Surrogate-model predictions

We ran ML-estimated r2SCAN+rVV10 on cubic ZrN (100)/trirutile MgSb$_2$O$_6$ (001) (remark: this method failed a lab check: work of separation) and found that its interfacial work of separation is 3.93 J m-2.